Machine-learning estimates, not calculations

With estimated HSE06 hybrid DFT, we obtain for an interstitial vanadium atom paired with an interstitial vanadium atom in polar orthorhombic HfO2 (space group Pca2_1) a binding energy of the complex (neutral pair from neutral constituents, energy released on pairing) of 0.79 eV.
With surrogate HSE06 hybrid DFT, we obtain for Va_{As}-Zr_{Ga} in ZB GaAs a binding energy of the complex (neutral pair from neutral constituents, energy released on pairing) of 1.63 eV.
With ML-r2SCAN meta-GGA, we obtain for diffusion of the I_{Si}-Va_{Si} complex in SiC (space group F-43m) (3C, q = -1) a migration barrier of 4.47 eV.
With ML-predicted HSE06 hybrid DFT, we obtain for O_{i}-Ga_{Si} in β-Si3N4 (space group P6_3/m) (remark: shallow levels aren't counted) a (1−/3−) level relative to the valence band maximum of 2.99 eV.
Calculations on Na_{i}-C_{Al} in α-Al2O3 with ML-estimated HSE06 hybrid DFT yield a binding energy of the complex (C_{Al}⁰ + Na_{i}¹⁺ -> (C_{Al}-Na_{i})¹⁺, energy released on pairing) of 0.89 eV.
Calculations on Va_{O}-W_{In} in c-In2O3 with ML-estimated HSE06 hybrid DFT (remark: shallow levels aren't counted) yield a (5+/3+) level relative to the valence band maximum of 1.75 eV.
Calculations on the complex formed by K incorporated on the Ti sublattice and Mg incorporated on the Ti sublattice in rutile (titania) with estimated HSE06 hybrid DFT yield a binding energy of the complex (neutral pair from neutral constituents, energy released on pairing) of 0.96 eV.
Calculations on Mn_{Zr}-Be_{Zr} in monoclinic ZrO2 (space group P2_1/c) with ML-predicted HSE06 hybrid DFT yield a binding energy of the complex (Be_{Zr}²⁻ + Mn_{Zr}²⁻ -> (Be_{Zr}-Mn_{Zr})⁴⁻, energy released on pairing) of -0.51 eV.
Calculations on Te_{As}-P_{As} in CuAu-I ordered In0.5Ga0.5As (an ordered alloy) with ML-estimated HSE06 hybrid DFT yield a binding energy of the complex (Fermi energy at the valence band edge, energy released on pairing) of 0.01 eV.
With surrogate HSE06 hybrid DFT, we obtain for Cd on Mg's site next to P on Mg's site in MgO (space group Fm-3m) a binding energy of the complex (Fermi energy at mid-gap, energy released on pairing) of 0.37 eV.
Calculations on Ge_{Si}-As_{Si} in diamond cubic Si with ML-HSE06 hybrid DFT yield a binding energy of the complex (neutral pair from neutral constituents, energy released on pairing) of -0.01 eV.
With surrogate HSE06 hybrid DFT, we obtain for Ca_{Ti}-Ca_{Sr} in tetragonal TiSrO3 (space group I4/mcm) a binding energy of the complex (Ca_{Sr}⁰ + Ca_{Ti}⁰ -> (Ca_{Sr}-Ca_{Ti})⁰, energy released on pairing) of 0.15 eV.
Calculations on Ca on Ga's site next to K on Ga's site in β-Ga2O3 (space group C2/m) with ML-HSE06 hybrid DFT yield a binding energy of the complex (neutral pair from neutral constituents, energy released on pairing) of 0.98 eV.
With surrogate HSE06 hybrid DFT, we obtain for Na_{i}-Be_{Ge} in Ge-I a binding energy of the complex (Fermi energy at the conduction band edge, energy released on pairing) of 0.64 eV.
With ML-estimated HSE06 hybrid DFT, we obtain for Cu_{i}-O_{C} in diamond (C) a binding energy of the complex (Fermi energy at the conduction band edge, energy released on pairing) of 3.46 eV.
Calculations on Mn_{i} migration in ZnTe (space group F-43m) (zinc-blende, q = +1) with estimated r2SCAN meta-GGA yield a migration barrier of 0.62 eV.
With surrogate HSE06 hybrid DFT, we obtain for Lu_{Al}-Fe_{Al} in w-AlN (remark: shallow levels aren't counted) a (0/1−) level relative to the valence band maximum of 3.3 eV.
With ML-HSE06 hybrid DFT, we obtain for P_{N}-Mo_{Ga} in hexagonal GaN (remark: shallow levels aren't counted) a (3+/2+) level relative to the valence band maximum of 0.77 eV.
With ML-estimated HSE06 hybrid DFT, we obtain for K_{i}-H_{i} in alpha-quartz SiO2 a binding energy of the complex (H_{i}¹⁻ + K_{i}¹⁺ -> (H_{i}-K_{i})⁰, energy released on pairing) of 1.84 eV.
With ML-predicted r2SCAN meta-GGA, we obtain for Hf_{i} migration in ZnSe (space group F-43m) (zinc-blende, q = +4) a migration barrier of 1.76 eV.
Calculations on F on P's site next to interstitial H in zinc-blende InP (space group F-43m) with ML-estimated HSE06 hybrid DFT yield a binding energy of the complex (F_{P}²⁺ + H_{i}¹⁺ -> (F_{P}-H_{i})³⁺, energy released on pairing) of 0.13 eV.
With estimated r2SCAN meta-GGA, we obtain for diffusion of the Al_{Si}-Va_{Si} complex in NiSi (space group Pnma) (orthorhombic) a migration barrier of 1.61 eV.
With ML-estimated r2SCAN meta-GGA, we obtain for diffusion of the H_{Ta}-Va_{Ta} complex in TaC (space group Fm-3m) (rock-salt) a migration barrier of 3.35 eV.
Calculations on Zr_{Sn}-Ga_{Sn} in rutile SnO2 with ML-predicted HSE06 hybrid DFT yield a binding energy of the complex (Ga_{Sn}¹⁺ + Zr_{Sn}⁰ -> (Ga_{Sn}-Zr_{Sn})¹⁺, energy released on pairing) of 0.29 eV.